FrVS₂O₈ (C2/m, #12) was studied in ML-r2SCAN and HSE06, where its combined IR intensity of all vibrational modes equals 10373 km/mol.
NbO₅As (Cc, #9) was studied in ML-PBEsol, where its combined IR intensity of all vibrational modes equals 10312 km/mol.
CoBaS₂ (Cm, #8) was studied in ML-r²SCAN, where its combined IR intensity of all vibrational modes equals 1105 km/mol.
Within ML-r²SCAN, gadolinium oxyselenide (Cm, #8) is found to have a combined IR intensity of all vibrational modes of 3837 km/mol.